Properties predicted by machine learning for possibly hypothetical materials:

1. Pt3Al2P2 (space group R-3m): ML-r2SCAN+rVV10 bulk modulus 162 GPa
2. NbRhBa$_{2}$O$_{6}$ (space group P6$_{3}$/mmc): ML-r2SCAN meta-GGA mean electron mass 1.5 m_e
3. amorphous Ta48W41Sb11 oxide: ML-r2SCAN meta-GGA (remark: a learned potential made the glass) static dielectric constant 15
4. Os$_{4}$Nb$_{3}$Li (space group P4/mmm), (113)-oriented surface: ML-r2SCAN meta-GGA work function 4.0 eV
5. Ra$_{2}$NaIO$_{6}$ (space group Fm-3m): ML-r2SCAN meta-GGA mean electron mass 0.4 m_e
6. Li3TlTiS4 (space group P-43m): ML-r2SCAN+rVV10 (remark: without LO-TO splitting) top optical phonon 470 cm-1
7. Pd$_{2}$Ag$_{6}$Zn$_{2}$Al$_{13}$Sc (space group P4/nmm): ML-r2SCAN meta-GGA plasma frequency 4.9 eV
8. Ba$_{4}$ScCr$_{2}$Sb$_{4}$MoO$_{23}$ (space group P4/mmm): ML-r2SCAN+U energy of formation -2.3 eV/atom
9. C$_{13}$H$_{11}$FO$_{4}$ (space group P-1): ML-r2SCAN+rVV10 hole mass 9 m_e
10. ZnPt$_{3}$Sr$_{2}$Ge$_{4}$ (space group P-4m2): ML-r2SCAN meta-GGA shear modulus 35 GPa
11. Si$_{34}$Mg$_{5.1}$O$_{36.5}$N$_{24.4}$ glass: ML-r2SCAN meta-GGA (remark: a learned potential made the glass) formation energy -2.1 eV/atom
12. amorphous La62Mg22Y11B5 oxide: ML-r2SCAN+rVV10 (remark: a learned potential made the glass) formation energy -3.5 eV/atom